# Surrogate-model predictions for materials that may not exist (not simulated directly)

Fr<sub>2</sub>Zn<sub>5</sub>As<sub>4</sub> (space group Cmcm), temperature: 300 by ML-r2SCAN meta-GGA → mean lattice thermal conductivity with one isotope of each element at 300 K by the Boltzmann equation in r2SCAN 1.17 W/(m K)